At the ML-HSE level, SnSr4Ge3Te5S6 (space group P-1) shows a high-frequency dielectric constant of 7.09.
According to ML-GGA-PBEsol, Co2Ti5Sc22Ge21C5 (space group P4/mmm) has an estimated band-gap energy of 0.00 eV.
According to ML-HSE, LiMgBO3 (space group P-1) has an estimated band-gap energy of 6.75 eV.
At the ML-r²SCAN level, Ca3Hf6Co3Cu2As6Au6 (space group Fm-3m) shows an estimated band-gap energy of 0.00 eV.
At the ML-r²SCAN level, La14B18PPt7 (space group R-3m) shows a bulk modulus of 105 GPa.
According to ML-r²SCAN, amorphous Sn49Si22In15Mo14 oxide (remark: a learned potential made the glass) has an εs of 11.8.
According to ML-r²SCAN, CuLa2Te4 (space group P21/m) has a G of 25.3 GPa.
At the ML-r²SCAN level, SnCu4Zr2Ge3 (space group P-4m2) shows a G of 47.4 GPa.
According to ML-r2SCAN+rVV10, glassy Ti0.69Mg0.31O1.69 (remark: a learned potential made the glass) has a mass per unit volume of 3.74 g/cm³.
According to ML-r2SCAN+rVV10, amorphous Ta72Pb16Al12 oxide (remark: a learned potential made the glass) has a mass per unit volume of 7.33 g/cm³.
At the ML-r²SCAN level, Al3NdPb2O8 (space group R3m) (remark: 4f levels left out) shows an estimated band-gap energy of 3.73 eV.
At the ML-r2SCAN+U level, In6ScRh (space group C2/c) shows an estimated band-gap energy of 0.00 eV.